These calculated values have been blurred a little, so none is exact.

Checked the approximate r²SCAN+rVV10 with HSE06 band edges conduction band step from Ca2Ga2O5 to NiSi3P4 for I-42m NiSi3P4(102) on Ima2 Ca2Ga2O5(010) and got about 0.25 eV.
If approximate r²SCAN+rVV10 with HSE06 band edges is used for SiO2(100) (I-42d) deposited on tetragonal LaCuOSe(100), the resulting conduction band step from LaCuOSe to SiO2 is 1.65 eV.
For P-3m1 La2O3(0001) on P-3m1 CaMg2Bi2(0001), the conduction band step from CaMg2Bi2 to La2O3 at the approximate r²SCAN+rVV10 with HSE06 band edges level of theory is about 0.62 eV.
When orthorhombic SrBi2Ta2O9(100) deposited on cubic GaAs(100) is treated with approximate r²SCAN+rVV10 with HSE06 band edges, the conduction band step from GaAs to SrBi2Ta2O9 is about -0.4 eV.
Within approximate r²SCAN+rVV10 with HSE06 band edges, the conduction band step from Sc2O3 to CaO for cubic CaO(100) deposited on cubic Sc2O3(100) comes to 0.8 eV.
Method: approximate r²SCAN+rVV10 with HSE06 band edges; property: conduction band step from Si to Sr4P2O; structure: tetragonal Sr4P2O(001) deposited on cubic Si(100); value: 0.71 eV.
Based on approximate r²SCAN+rVV10 with HSE06 band edges, the conduction band step from WO3 to Ba3SiO5 for I4/mcm Ba3SiO5(001) on P4/nmm WO3(001) is estimated at about 4.8 eV.
For rhombohedral NaLuS2(10-14) deposited on rhombohedral NaTmS2(10-14) (remark: 4f levels left out), the approximate r²SCAN+rVV10 with HSE06 band edges conduction band step from NaTmS2 to NaLuS2 is about -0.38 eV.
Approximate r²SCAN+rVV10 with HSE06 band edges | orthorhombic CaCl2(100) deposited on cubic CsPbF3(100) | conduction band step from CsPbF3 to CaCl2 | -0.59 eV
System: HfO2(001) (Pbca) deposited on K2NiF4-type Ba2ZrS4(001); functional: approximate r²SCAN+rVV10 with HSE06 band edges; conduction band step from Ba2ZrS4 to HfO2: 3.31 eV.
The approximate r²SCAN+rVV10 with HSE06 band edges result for the conduction band step from Sr3BiN to Y2O3 of Ia-3 Y2O3(110) on Pm-3m Sr3BiN(110) is about 1.2 eV.
